These calculated values have been blurred a little, so none is exact.

For reference, the approximate r²SCAN change in the band offsets of InAs relative to GaSb for N_Sb at the InAs/GaSb(001) interface (at a coverage of 1.33 × 10¹⁴ atoms cm⁻²) is 0.1 eV.
System: a La atom occupying a Hf lattice site adjacent to a P atom occupying a Si lattice site in hafnium(IV) silicate (I41/amd) (remark: La_Hf–P_Si(-4) has rearranged away from the named sites; some electrons of La_Hf–P_Si(-4) may be the host's own; La_Hf–P_Si(-4) may not be converged); functional: approximate r²SCAN; trap level E_t − E_v (4-/2-): about 5.54 eV.
The approximate r2SCAN with HSE06 band edges number for the Φ_Bn of the GaN (0001)–VB interface (remark: this method failed its lab check) is about 0.69 eV.
For Al in place of Ga or In at the interface of In0.25Ga0.75N on GaN(0001) (2.85×10¹⁴ per cm²), approximate r²SCAN gives the change in the band offsets of In0.25Ga0.75N relative to GaN as 0.01 eV.
For an In atom occupying a Ga lattice site adjacent to a Ti atom occupying a Ga lattice site in β-gallium sesquioxide (C2/m), the trap level E_t − E_v (0/+) expected from approximate r²SCAN is 2.71 eV.
Modelling an Al atom occupying a Si lattice site adjacent to a B atom occupying a Si lattice site in β-trisilicon tetranitride (remark: the host may rearrange around Al_Si–B_Si(+1)) with approximate HSE06, one finds that the trap level E_t − E_v (0/+) is 0.31 eV.
The table lists the approximate PBE0 trap level E_t − E_v (+/3+) for a C atom occupying an O lattice site adjacent to a Li interstitial defect in α-quartz silicon(IV) oxide (remark: the host may rearrange around C_O–Li_i(+3); C_O–Li_i(+3) may not be converged; C_O–Li_i(+1) is lower with its parts further apart) as 1.2 eV.
At the approximate r²SCAN level, the work of separation W_sep without relaxation for crystalline Re3Ni on amorphous ZrO2 with 2 O/nm² between them (remark: a learned potential made the glass) is 2.27 J/m².
With the approximate HSE06 functional, the pairing energy (Sn(In)^{+} + Va(In)^{-} -> (Sn(In)-Va(In))^{0}, energy released on pairing) for a Sn atom occupying an In lattice site adjacent to a vacant In site in indium monophosphide (remark: Sn_In–v_In(0) can rearrange into a lower defect; Sn_In–v_In can rearrange into a lower defect; v_In can rearrange into a lower defect) works out to about 0.1 eV.
At the approximate r²SCAN level, the energy difference ΔE (Ge site in the bulk-like region of Si0.5Ge0.5 minus main interfacial site) for Si0.5Ge0.5 on Ge(001) with a substitutional B impurity (Ge or Si site) at the interface (at a coverage of 1.55 × 10¹⁴ atoms cm⁻²) (remark: the alloy is an ordered stand-in) is 0.09 eV.
